Surrogate-model predictions

crystal & functional & remark & work of separation [J/m²] \\
\hline
Fd-3m LaNi2(100) on I4/mmm Pa(110) & estimated r2SCAN+rVV10 & - & 3.52 \\
spinel Mg2GeO4(110)/cubic Rb2Te(110) & estimated r2SCAN+rVV10 & - & 1.2 \\
cubic CoSi(111)/orthorhombic Ti3B4(001) & estimated r2SCAN+rVV10 & - & 4.29 \\
trigonal HfS2(0001)/TiO2(110) (P42/mnm) & estimated r2SCAN+rVV10 & - & 0.28 \\
L21 Co2MnAl(111)/FeB-type ZrGe(001) & estimated r2SCAN+rVV10 & - & 3.95 \\
fcc Pd(110)/hexagonal BaAg5(0001) & estimated r2SCAN+rVV10 & - & 2.92 \\
stannite Cu2CdSnTe4(001)/rhombohedral LiCoO2(10-14) & estimated r2SCAN+rVV10 & - & 0.46 \\
P63/mmc Mo2GaC(0001) on P-31c Ti6O(10-10) & estimated r2SCAN+rVV10 & - & 4.7 \\
Fe(110)–Y2SiO5(−111) (X2 oxyorthosilicate type) interface & estimated r2SCAN+rVV10 & this method failed a lab check: a work of adhesion's change between two substrates & 1.38 \\
cubic V3Sn(100)/L10 NbIr(110) & estimated r2SCAN+rVV10 & - & 4.58 \\
tetragonal Ta2Ni(101)/hexagonal WC(10-11) & estimated r2SCAN+rVV10 & - & 5.33 \\
hexagonal NbSi2(10-11)/hexagonal Ru(0001) & estimated r2SCAN+rVV10 & - & 4.76 \\
antifluorite Ir2P(100)/GaSe(0001) (P63/mmc) & estimated r2SCAN+rVV10 & this method failed a lab check: work of separation & 1.2 \\
Im-3m Ir3Ge7(100) on Fm-3m Ca(100) & estimated r2SCAN+rVV10 & - & 2.35 \\
P63/mmc RhTe(10-10) on Immm RbO(011) & estimated r2SCAN+rVV10 & this method failed a lab check: work of separation & 0.34 \\
monoclinic Ni3Sn4(100)/hexagonal InGaO3(10-12) & estimated r2SCAN+rVV10 & this method failed a lab check: work of separation & 1.54 \\
monoclinic TaAs2(20-1)/cubic Co2MnSi(111) & estimated r2SCAN+rVV10 & - & 3.08 \\
Ce(001)–PtCoO2(11−20) (delafossite type) interface & estimated r2SCAN+rVV10 & this method has passed no lab check, and failed one on pairs that react & 4.6 \\
α2-Ti3Al(0001)/rhombohedral RbLuO2(0001) & estimated r2SCAN+rVV10 & this method failed a lab check: work of separation & 0.48 \\
Cmcm SrSn(001) on Pm-3n V3Ge(110) & estimated r2SCAN+rVV10 & - & 2.19 \\
I4/mmm K2HgO2(001) on I4mm BaSrTi2O6(110) [perovskite (100)] & estimated r2SCAN+rVV10 & - & 1.88 \\
fcc Cu(100)/α-Ga(100) & estimated r2SCAN+rVV10 & - & 2.4 \\
rhombohedral Y6WO12(10-11)/tetragonal Ag2BaGeS4(110) & estimated r2SCAN+rVV10 & - & 1.52 \\
rock-salt NdTe(100)/tetragonal WB(001) & estimated r2SCAN+rVV10 & - & 2.02 \\